Output of a DFT surrogate for possibly hypothetical materials

When a-AlTaYOx (Al:Ta:Y = 82:13:5) is calculated with ML-r²SCAN+rVV10 (remark: a learned potential made the glass), the modulus of elasticity in tension is 149 GPa.
When Pb/AlSb (001) is calculated with ML-r2SCAN meta-GGA, the specific interfacial energy is 0.48 J m⁻².
We ran ML-r²SCAN+rVV10 with HSE06 band edges on P4/mmm TiAl(110) on Fd-3m La2Sn2O7(100) (remark: this method failed a lab check) and found that its barrier height ΦBn is 0.40 eV.
When the cubic ZnSe (100)/rhombohedral InBO3 (10-14) heterojunction is calculated with ML-r²SCAN+rVV10 with HSE06 band edges, the Ev(ZnSe) - Ev(InBO3) is 2.78 eV.
When P2/c ScTaO4(11-1) on Fd-3m Si(111) is calculated with ML-r²SCAN+rVV10 with HSE06 band edges, the Ev(ScTaO4) - Ev(Si) is -4.24 eV.
We ran ML-r2SCAN meta-GGA on monoclinic Hf6Se2SN6 (C2, #5) and found that its estimated band gap is 1.68 eV.
When amorphous Si79Zr14B7 oxynitride with 16% N is calculated with ML-r²SCAN+rVV10 (remark: a learned potential made the glass), the modulus of elasticity in tension is 84 GPa.
When monoclinic MoVLiO6 (C2/m, #12) is calculated with ML-HSE06 hybrid DFT, the high-frequency dielectric constant ε∞ is 4.19.
We ran ML-r²SCAN+rVV10 on monoclinic PbAu2ZnTe3S (Cm, #8) and found that its estimated band gap is 0.00 eV.
We ran ML-r2SCAN meta-GGA on cubic GaInScY (F-43m, #216) and found that its ωp is 3.92 eV.
When amorphous Ti70As30 oxynitride with 25% N is calculated with ML-HSE06 hybrid DFT (remark: a learned potential made the glass), the estimated energy gap including band tails is 2.91 eV.
We ran ML-r²SCAN+rVV10 on a-Ge–As–Te–Se (32 at.% Ge, 17 at.% As, 34 at.% Te and 17 at.% Se) (remark: a learned potential made the glass) and found that its mass per unit volume is 5.05 g cm⁻³.
We ran ML-r²SCAN+rVV10 on the (010) surface plane of orthorhombic Bi2Te3 (Pnma, #62) (from the bulk band edges) and found that its VBM depth below vacuum is 5.08 eV.
When TiAl(101) on CaWO4(112) (scheelite structure) is calculated with ML-r²SCAN+rVV10 (remark: this method failed a lab check), the interfacial work of separation is 1.27 J m⁻².
We ran ML-r2SCAN meta-GGA on tetragonal ErOSeH (P4/nmm, #129) (remark: 4f levels left out) and found that its estimated band gap is 2.59 eV.
When the (114) surface plane of orthorhombic Ti3Na2N4 (Immm, #71) is calculated with ML-r2SCAN meta-GGA, the vacuum work function is 2.50 eV.